{"formula": "Na₃LiSe₂", "sg": "P-4m2", "case": "neutral Li vacancy, Li-rich growth conditions", "xc": "ML-r2SCAN+rVV10", "defect formation enthalpy ΔH_f [eV]": 3.0}
{"formula": "Ca₂Ge₃O₈", "sg": "C2/m", "case": "Sc substitutional on Ca", "xc": "ML-r2SCAN with HSE06 band edges", "remark": "further charges may be stable", "trap level E_t − E_v (0/-) [eV]": 4.9}
{"formula": "Hg-doped hcp-Co at 750 K", "xc": "ML-DFT (r2SCAN)", "grain-boundary segregation free energy ΔG_seg [eV]": -0.6}
{"formula": "NiSi₂ (111)/single-layer HfS₂", "xc": "ML-r2SCAN+rVV10 with HSE06 band edges", "remark": "this method failed a lab check", "n-type barrier height [eV]": 0.3}
{"formula": "amorphous ZrO₂ with a crystalline W₃Pt overlayer, interfacial oxygen 2 nm⁻²", "xc": "ML-DFT (r2SCAN)", "remark": "a learned potential made the glass", "work of adhesion W_ad for rigid separation [J m⁻²]": 3.4}
{"formula": "SrMg2As2", "sg": "P-3m1", "case": "Tb on Sr's site", "xc": "ML-r2SCAN+rVV10 with HSE06 band edges", "remark": "further charges may be stable; 4f levels left out", "trap level E_t − E_v (+/0) [eV]": 1.9}
{"formula": "Cs₃CaEr₃O₇", "sg": "I4/m", "xc": "ML-DFT (r2SCAN)", "formation energy from the elements [eV atom⁻¹]": -2.9}
{"formula": "Sr2GeS4", "sg": "P21", "case": "(011) surface, from the bulk band edges", "xc": "ML-hybrid DFT (HSE06)", "ionization energy [eV]": 5.8}
{"formula": "Dy2O3", "sg": "C2/m", "case": "Cl on O's site", "xc": "ML-hybrid DFT (HSE06)", "remark": "further charges may be stable; 4f levels left out", "trap level E_t − E_v (0/-) [eV]": 5.3}
{"formula": "Mg12Al15Ni2Ag3", "sg": "P-43m", "xc": "ML-DFT (r2SCAN)", "Drude plasma frequency [eV]": 3.6}
{"formula": "Li₂Ti₃Si₂Mo₃O₂₀", "sg": "P4/mmm", "xc": "ML-DFT (r2SCAN)", "predicted E_g [eV]": 2.2}
{"formula": "Fm-3m Rb2PtCl6(111) on Pnma GeSe(100)", "xc": "ML-r2SCAN+rVV10 with HSE06 band edges", "valence band offset E_v(Rb₂PtCl₆) − E_v(GeSe) [eV]": -2.3}
{"formula": "B₂Te₂S", "sg": "Imm2", "xc": "ML-r2SCAN+rVV10", "isotopically pure average lattice thermal conductivity at 300 K (r2SCAN, BTE) [W/(m K)]": 26}
{"formula": "RbGeBr₃ (rubidium germanium bromide)", "sg": "R3m", "xc": "ML-r2SCAN+rVV10", "effective mass (holes) [mₑ]": 0.16}
{"formula": "LuSbO4", "sg": "P2/c", "case": "Lu vacancy", "xc": "ML-hybrid DFT (HSE06)", "remark": "further charges may be stable", "trap level E_t − E_v (0/-) [eV]": 1.6}
{"formula": "InTiNbO6", "sg": "P42nm", "xc": "ML-r2SCAN+rVV10", "predicted E_g [eV]": 2.5}